Properties predicted by machine learning for known or invented materials:

We ran ML-r2SCAN+rVV10 on a film of YGa₂(10-11) [P6/mmm] on WS₂(0001) [P6₃/mmc] (remark: this method failed a lab check) and found that its W_sep is 0.5 J/m^2.
We ran ML-r2SCAN+rVV10 on Fm-3m LiI(111) on I41/amd SnO2(101) (remark: this method failed a lab check) and found that its W_sep is 0.7 J/m^2.
We ran ML-r2SCAN+rVV10 on P42/mnm FeGa3(001) on I4/mmm NbPd3(001) (remark: this method failed a lab check) and found that its W_sep is 3.9 J/m^2.
We ran ML-r2SCAN+rVV10 on a film of ScSi(001) [Cmcm] on AlSb(100) [F-43m], lattice match 2 (remark: this method failed a lab check) and found that its W_sep is 1.5 J/m^2.
When a film of Nb(100) [Im-3m] on YPtSb(110) [F-43m] is calculated with ML-r2SCAN+rVV10 (remark: this method failed a lab check), the W_sep is 2.7 J/m^2.
When a film of Nd₂O₃(0001) [P-3m1] on Cu₂CdSiTe₄(001) [I-42m] is calculated with ML-r2SCAN+rVV10 (remark: this method failed a lab check), the W_sep is 0.6 J/m^2.
We ran ML-r2SCAN+rVV10 on a film of Pt₂Si(112) [I4/mmm] on GeSb₂Te₄(0001) [R-3m] (remark: this method failed a lab check) and found that its W_sep is 0.9 J/m^2.
When a film of Al(111) [Fm-3m] on CuInO₂(01-12) [R-3m] is calculated with ML-r2SCAN+rVV10 (remark: this method failed a lab check), the W_sep is 1.5 J/m^2.